ML-DFT (r2SCAN) gives GaCo2Si2W6N15 (P4/mmm, tetragonal) a sunlight absorbed by an opaque piece of 64.2 %. ML-DFT (r2SCAN) gives intermetallic BaAl3 (P63/mmc, hexagonal) a net magnetic moment of 0.000 μB per atom. ML-r2SCAN+rVV10 gives the barium lanthanum nitride BaLa2N (P-3m1, trigonal) an elastic constant (C11) of 70 GPa. ML-r2SCAN with HSE06 band edges predicts that Pt2Ge on diamond(001) (remark: this method failed a lab check) has a hole barrier of 0.84 eV. ML-hybrid DFT (HSE06) predicts that a vanadium vacancy (Vac_{V}) in niobium vanadium oxide NbVO5 (P21/c, monoclinic) (remark: further charges may be stable) has a transition level below conduction band (0/-1) of 1.46 eV. ML-DFT (r2SCAN) gives intermetallic Y5CuAgSn3 (P4mm, tetragonal) an elastic constant (C66) of 48.6 GPa. ML-r2SCAN with spin–orbit coupling gives BaTiSiO5 (P-3m1) a valence spin splitting coefficient α of 0.0000 eV Å. ML-DFT (r2SCAN) predicts that the lanthanum lutetium scandium oxide LaLu3Sc4O12 (R3, rhombohedral) has a highest polar longitudinal frequency of 682 cm-1. ML-r2SCAN+rVV10 predicts that potassium trichlorostannate (Pnma, orthorhombic) has a cohesive energy of 3.35 eV/atom. ML-DFT (r2SCAN) predicts that the yttrium aluminum germanide Y2AlGe3 (Pnma, orthorhombic) has an elastic constant (C12) of 53 GPa. ML-DFT (r2SCAN) gives YbCo6Ge6 (P6/mmm) an estimated band gap with spin-orbit coupling of 0.00 eV. ML-DFT (r2SCAN) gives intermetallic Pd2RhGa (P4/mmm, tetragonal) an elastic constant (C33) of 241 GPa.